These calculated values have been blurred a little, so none is exact

Crystal	Space group	Case	Theory	Remark	Result
wurtzite GaN	P63mc	As on N's site next to interstitial N	approximate HSE06	As_N–N_i(-1) is lower with its parts further apart	ε(0/-) − E_v 2.87 eV
B1 MgO	-	Li at the Mg position neighboring Ti at the Mg position (Li_Mg–Ti_Mg)	approximate HSE06	-	ε(+/0) − E_v 3.15 eV